{"compound": "crystalline MoRe on amorphous HfO2", "method": "ML-r2SCAN", "remark": "a learned potential made the glass; this method failed a lab check", "gate electrode EWF [eV]": 4.2}